Surrogate-model predictions

Pb (100) (Fm-3m)/CoAl (100) (Pm-3m) stack
functional: ML-predicted r2SCAN+rVV10
work of separation: 3.01 J/m²

Sr3V2O8 (0001) (R-3m)/MoSe2 (0001) (P6_3/mmc) stack
functional: ML-predicted r2SCAN+rVV10
work of separation: 0.4 J/m²

Pd (110) (Fm-3m)/BiOI (001) (P4/nmm) stack
functional: ML-predicted r2SCAN+rVV10
remark: this method failed a lab check: work of separation
work of separation: 0.97 J/m²

Mo3Si (111) (Pm-3n)/Nb (110) (Im-3m) stack
functional: ML-predicted r2SCAN+rVV10
work of separation: 4.58 J/m²

RuO2 (110) (P4_2/mnm)/ScPdSb (100) (F-43m) stack
functional: ML-predicted r2SCAN+rVV10
remark: this method failed a lab check: work of separation
work of separation: 2.71 J/m²

CaO (100) (Fm-3m)/SrPo (100) (Fm-3m) stack
functional: ML-predicted r2SCAN+rVV10
work of separation: 0.61 J/m²

Ba2SnO4 (001) (I4/mmm)/Mg3Nb6O11 (10-10) (P-3m1) stack
functional: ML-predicted r2SCAN+rVV10
work of separation: 1.16 J/m²

AlAsO4 (01-12) (P3_121)/SnO2 (110) (P4_2/mnm) stack
functional: ML-predicted r2SCAN+rVV10
work of separation: 1.48 J/m²

LuPd (111) (Pm-3m)/Pt2Ge (10-10) (P-62m) stack
functional: ML-predicted r2SCAN+rVV10
work of separation: 3.95 J/m²

DyCl3 (010) (Cmcm)/La2Si2O7 (001) (P2_1/c) stack
functional: ML-predicted r2SCAN+rVV10
work of separation: 0.45 J/m²

MgPd (110) (Pm-3m)/CoPt (001) (P4/mmm) stack
functional: ML-predicted r2SCAN+rVV10
work of separation: 3.49 J/m²

Nb5Te4 (100) (I4/m)/Sr2SnS4 (010) (Ama2) stack
functional: ML-predicted r2SCAN+rVV10
remark: this method failed a lab check: work of separation
work of separation: 0.67 J/m²

Ti3AlC (100) (Pm-3m)/YGa2 (11-20) (P6/mmm) stack
functional: ML-predicted r2SCAN+rVV10
work of separation: 2.91 J/m²

SrRuO3 (010) (Pnma)/BaTiO3 (100) (Amm2) stack
functional: ML-predicted r2SCAN+rVV10
remark: this method failed a lab check: work of separation
work of separation: 3.01 J/m²

Bi2O2Te (112) (I4/mmm)/BaZnO2 (10-10) (P3_121) stack
functional: ML-predicted r2SCAN+rVV10
work of separation: 1.51 J/m²

La (111)/Ta2Si (112)
functional: ML-predicted r2SCAN+rVV10
remark: this method has passed no lab check, and failed one on pairs that react
work of separation: 2.92 J/m²